Estimated by a model fitted to DFT

Q: What does ML-estimated hybrid DFT (HSE06) give for the Be_Hf–F_O complex in monoclinic HfO2 (space group P21/c)?
A: The binding energy for Fermi level at the host's own trapped hole's level (positive means attraction) is 0.24 eV.